Estimated by a model fitted to DFT

At the ML-DFT-HSE06 level, C on O's site next to interstitial vanadium (V, which isn't a vacancy) in monoclinic HfO2 (space group P21/c) (remark: shallow levels aren't counted) shows a transition level above valence band (+5/+3) of 1.99 eV.